compound & space group & system & method & remark & result \\
\hline
H-terminated diamond (111)–RuZn$_3$ interface & - & - & ML-DFT (r2SCAN) & - & interface energy 0.0 J/m2 \\
MgSiP2 & I-42d & Co on Mg's site & ML-r2SCAN with HSE06 band edges & further charges may be stable & (0/-1) level relative to the valence band maximum 1.7 eV \\
AlSb (001)–Pt$_3$Si interface & - & - & ML-DFT (r2SCAN) & - & interface energy -0.5 J/m2 \\
Pm-3m LuMg(100) on P63/mmc Zr(10-10) & - & - & ML-r2SCAN+rVV10 & this method failed a lab check & work of separation W$_{sep}$ 2.8 J/m2 \\
CoLaBN & P4/nmm & - & ML-DFT (r2SCAN) & - & shear modulus 81 GPa \\
tetragonal Zn$_3$P$_2$ (100)/TiO$_2$ (101) (I4$_1$/amd) interface & - & - & ML-r2SCAN+rVV10 & this method failed a lab check & work of separation W$_{sep}$ 0.7 J/m2 \\
Bi$_5$Ho$_3$CeCs$_2$Se$_{15}$ & P2$_1$ & - & ML-hybrid DFT (HSE06) & - & high-frequency relative permittivity 7.9 \\
Rh2PdAs & Aea2 & As and Pd on each other's sites, charge: 0 & ML-DFT (r2SCAN) & - & formation energy of a close antisite pair 1.8 eV \\
Al with S in solid solution (400 K) & - & - & ML-DFT (r2SCAN) & - & ΔG$_{seg}$ at grain boundaries -1.1 eV \\
TcTi$_3$O & P4/nmm & - & ML-DFT-PBEsol & - & estimated VBM–CBM gap 0.0 eV \\
non-crystalline Se$_{48}$Sb$_{40}$Sn$_{12}$ & - & - & ML-r2SCAN+rVV10 & a learned potential made the glass & elastic modulus (E) 24 GPa \\
SbTe$_3$ & R$\bar{3}$m & - & ML-r2SCAN+rVV10 & - & shear modulus 12 GPa \\
Rb2CdI4 & I4/mmm & (110) surface, from the bulk band edges & ML-r2SCAN+U+rVV10 & - & ionisation energy 6.3 eV \\
AuPt$_5$Ca$_3$Ba$_9$ & I$\bar{4}$m2 & - & ML-r2SCAN+rVV10 & - & ΔH$_f$ -0.6 eV/atom \\
CdEr(221) slab & Pm$\bar{3}$m & - & ML-DFT (r2SCAN) & - & surface energy γ 1.2 J/m2 \\
Nb$_2$Mn$_2$O$_7$ & C2/m & V$_{Mn}$ migration, ion charge: 2, path: the easiest & ML-r2SCAN+U on a learned potential's paths & - & migration barrier 1.0 eV \\
Si$_4$H$_{14}$Al$_2$N$_2$O$_{10}$P$_2$ & P2$_1$/c & - & ML-r2SCAN+rVV10 & - & effective mass of a hole (m*$_h$) 8 m_0 \\
Rb$_2$K$_3$Cs$_3$Te$_8$ & P$\bar{1}$ & K$_{Te}$ defect & an ML model of the study of a defect (r2SCAN+rVV10, against HSE06's band edges) & further charges may be stable & defect formation energy for a midgap Fermi level, minimized over the allowed atomic chemical potentials 1.3 eV \\
DyCrB$_2$O$_6$ & R$\bar{3}$ & - & ML-DFT (r2SCAN) & - & bulk modulus 179 GPa \\
Rh$_4$GaFeNa$_4$O$_{11}$ & P3m1 & - & ML-r2SCAN+U & - & shear modulus 62 GPa \\
ZnRuY & P$\bar{6}$2m & - & ML-DFT (r2SCAN) & - & ΔH$_f$ -0.3 eV/atom \\
Sn$_4$Ga$_3$Ti$_{25}$C$_6$ & P$\bar{3}$ & - & ML-DFT (r2SCAN) & - & estimated VBM–CBM gap 0.0 eV \\
monolayer PdS2 on Y(10-10) & - & - & ML-r2SCAN+rVV10 with HSE06 band edges & this method failed a lab check & Schottky barrier to the conduction band 1.2 eV \\
La2Pd2In & I4/mmm & - & ML-r2SCAN, quasi-harmonic to first order & - & direction-averaged linear expansion coefficient α$_L$(300 K) computed with the r2SCAN functional 14 ×10⁻⁶ K⁻¹ \\